Estimates, from a fitted model

Table. ML-estimated band-gap energy [eV].
Fe2NdAs3O12 (No. 176), 2.45
Rb3Sn3AgTe8, 0.87
Cd0.2Ga0.8Sb0.9Te0.1, 0.66
barium yttrium copper selenide BaYCuSe3, 2.01
calcium cerium lithium nitride CaCeLi3N3, 2.09
HoSbSe2O, 0.87
Mg3O5Rh2Sb2Zn2, 1.29
Sb0.8Bi1.2O3, 2.86